Surrogate-model predictions

Crystal & Symmetry & System & Functional & Binding energy (positive if they attract) (N_O(-1) + Fe_i(+1) → N_O–Fe_i(0)) [eV] \\
\hline
alpha-aluminium oxide & R$\bar{3}$c & Fe–N complex (Fe$_{i}$–N$_{O}$) & surrogate HSE06 hybrid DFT & 1.01 \\